Crystal & Symmetry & Case & Method & Remark & Result \\
\hline
C$_{12}$H$_{12}$CoN$_{10}$O$_{2}$ & No. 41 & interstitial cobalt ($\mathrm{Co_{i}}$) & ML-DD-RSH-CAM & further charges may be stable & (0/−1) level relative to the valence band maximum 4.86 eV \\
LaH$_{27}$C$_{23}$N$_{6}$O$_{14}$ & No. 5 & mercury substitutional on carbon (HgC) & an ML model of the study of a defect (r²SCAN+rVV10, against HSE06's band edges) & further charges may be stable & mid-gap defect formation energy in the most favourable chemical-potential limit 2.58 eV \\
C9H16CuN2O7 & P21 & neutral O vacancy, O-rich & ML-DFT (r2SCAN) & - & ΔE$_{f}$ 2.92 eV \\
melt-quenched amorphous Ga$_{0.08}$In$_{0.06}$Te$_{0.86}$ & - & - & ML-r²SCAN+rVV10 & a learned potential made the glass & formation energy per atom -0.02 eV atom⁻¹ \\